Approximate values: calculated results with some random noise added.

For reference, the approximate r²SCAN E_rel (lowest found at r = 4.84 Å, q = 0, zero at the nearest pair) for an oxygen–strontium divacancy in antiferrodistortive SrTiO3 (remark: sensitive to the host's soft mode; the perfect host can distort, which the reference lacks) is 0.0 eV.
In the case of Cl substituting for C adjacent to Ga substituting for Si in 4H-SiC (P6_3mc), the charge-state transition level (1−/0) under the CBM from approximate HSE is about 0.13 eV.
[approximate PBE0] The charge-state transition level (1+/2+) referenced to the VBM for La substituting for Hf adjacent to an interstitial H atom in HfZrO4 (Pc, an ordered alloy) (remark: the host may rearrange around La_Hf–H_i(+2)) is about 0.86 eV.
The approximate r2SCAN+rVV10 with HSE06 band edges prediction for the hole barrier from WSe2 into BiTeBr of the bismuth tellurobromide/tungsten diselenide vdW heterojunction (remark: unreliable, as it has next to no gap; this method failed a lab check: barrier for holes) is 1.3 eV.
At the approximate r²SCAN level, the solute-vacancy binding energy (positive = attractive) for Al migration by the vacancy mechanism in W (Im-3m, bcc, on W's site, paired with a vacancy of W) is 0.25 eV.
Within approximate r²SCAN, the migration barrier for 3D diffusion for Mg migration by the interstitial mechanism in ZnTe (F-43m, zinc-blende, charge +2) comes to about 0.5 eV.
At the approximate HSE level, the metastable charge-state transition level (3−/2−) under the CBM for Mg on Hf's site next to Sr on Hf's site in HfO2 (Pca21) (remark: the host may rearrange around Mg_Hf–Sr_Hf(-2)) is 3.64 eV.
We report the approximate r²SCAN Gibbs free energy of grain boundary segregation for W-doped Ta at 500 K as about -0.2 eV.
Density functional theory with approximate HSE06 with spin–orbit coupling puts the hole barrier from GaAs0.25Sb0.75 into In0.9375Ga0.0625P0.3125Sb0.6875 for the GaAs0.25Sb0.75/In0.9375Ga0.0625P0.3125Sb0.6875 heterojunction, pseudomorphic on GaSb(001) at 0.06 eV.
Approximate r²SCAN predicts the migration barrier for 3D diffusion for interstitial Sb (Sb_i) diffusion in LaAlO3 (R-3c, rhombohedral, 1+ charge state) (remark: r2SCAN's barrier changed by -0.58 eV from the smaller supercell to the larger, so it may not be converged in the cell's size; The lowest form's or the saddle's largest moves, in the smaller cell and then in HSE06, add up to over 0.8 Å, so HSE06's value is less sure) to be about 1.78 eV.
Next is a Σ17(530) molybdenum grain boundary with sulfur and oxygen co-segregated to interstitial positions 1 and 3, respectively, where approximate r²SCAN puts the mean segregation energy ΔE_seg per point defect at about -1.93 eV.
Our approximate HSE estimate of the pair binding energy (neutral pair from neutral constituents, energy cost of separating the pair) for Si substituting for Al adjacent to Si substituting for Al in rhombohedral LaAlO3 is -0.48 eV.
With exchange and correlation described by approximate HSE, the pair binding energy (neutral pair from neutral constituents, energy cost of separating the pair) for Al substituting for Ga adjacent to Ge substituting for Ga in monoclinic Ga2O3 is about 0.4 eV.
Method: approximate r²SCAN; property: electron barrier from InP into In0.5Al0.5As; structure: the In0.5Al0.5As/InP(001) heterojunction; value: 0.28 eV.
